These calculated values have been blurred a little, so none is exact.

For the conduction band offset ΔEc (positive if lower in In0.125Al0.875N) for the Al0.875In0.125N/Al0.6875In0.3125N heterojunction, pseudomorphic on Mg0.0625Zn0.9375O(0001), the approximate HSE06 + SOC value is -0.6 eV.
Approximate HSE06 + SOC predicts the conduction band offset ΔEc (positive if lower in Al0.8125Ga0.1875As) for the Ga0.1875Al0.8125As/In0.125Al0.875As0.9375Sb0.0625 heterojunction, pseudomorphic on Al0.8125Ga0.1875As(001) to be about -0.24 eV.
For the Ge0.84375Si0.15625/Ge0.59375Si0.40625 heterojunction, pseudomorphic on Ge(001), the approximate HSE06 + SOC conduction band offset ΔEc (positive if lower in Si0.15625Ge0.84375) is about -0.40 eV.
Within approximate HSE06 + SOC, the conduction band offset ΔEc (positive if lower in Zn0.8125Cd0.1875S0.75Se0.25) for Zn0.8125Cd0.1875S0.75Se0.25/Zn0.6875Mg0.3125Se on GaAs(001) comes to 0.0 eV.
Within the approximate HSE06 + SOC approximation, the conduction band offset ΔEc (positive if lower in AlP0.625Sb0.375) for the AlSb0.375P0.625/Ga0.375In0.625P heterojunction, pseudomorphic on GaAs(001) takes the value -0.10 eV.
In this work, the conduction band offset ΔEc (positive if lower in β-Al0.5In0.25Ga1.25O3) for the β-Al0.5In0.25Ga1.25O3/β-Ga2O3 heterojunction, pseudomorphic on β-Al0.75Ga1.25O3(010) at the approximate dielectric-dependent hybrid + SOC level is about -0.31 eV.
Next is the Sn0.03125Si0.96875/Ge0.53125Si0.46875 heterojunction, pseudomorphic on Si0.5Ge0.5(001), where approximate HSE06 + SOC puts the conduction band offset ΔEc (positive if lower in Si0.96875Sn0.03125) at 0.3 eV.
In the case of the Sr0.5Ba0.5HfO3/LaLu0.75Al0.25O3 heterojunction, pseudomorphic on Ba0.5Sr0.5HfO3(001) (remark: this method failed a lab check: barrier for electrons), the conduction band offset ΔEc (positive if lower in Ba0.5Sr0.5HfO3) from approximate dielectric-dependent hybrid + SOC is about 1.08 eV.
What does approximate HSE06 + SOC give for the conduction band offset ΔEc (positive if lower in Ge) of the Ge/Zn0.625Mg0.375S0.6875Se0.3125 heterojunction, pseudomorphic on GaAs(110) (remark: this method failed a lab check: barrier for electrons)? 0.05 eV.
Turning to the Ga0.8125In0.1875Sb/AlSb heterojunction, pseudomorphic on InAs(001), the approximate HSE06 + SOC conduction band offset ΔEc (positive if lower in In0.1875Ga0.8125Sb) amounts to about 0.5 eV.
For the conduction band offset ΔEc (positive if lower in GaAs) for the GaAs/AlAs0.0625P0.75Sb0.1875 heterojunction, pseudomorphic on GaAs(001), the approximate HSE06 + SOC value is -0.36 eV.
The approximate dielectric-dependent hybrid + SOC conduction band offset ΔEc (positive if lower in SrSnO3) for the SrSnO3/SrHfO3 heterojunction, pseudomorphic on LaInO3(001) (remark: this method failed a lab check: barrier for electrons) is about 2.70 eV.
